Crystal  Symmetry  Theory  Result
SrLa2Rh4Ga2  #12  ML-r²SCAN  bulk modulus 91 GPa
K9Rb3Sc2Ga6Bi4Te24  #12  ML-r2SCAN+rVV10  predicted band gap 1.37 eV
Ti2Nb2N3(11-23) surface  #155  ML-r²SCAN  work function 3.39 eV
TlPbTa2O5F3  #2  ML-r²SCAN  hole mass 2.20 m_e